Rough figures, taken from calculations and perturbed at random

crystal & case & functional & location of ε(+2/+1) above the valence band edge [eV] \\
\hline
polar orthorhombic HfO2 & nitrogen substituting for oxygen next to yttrium replacing a hafnium atom & approximate HSE06 & 1.83 \\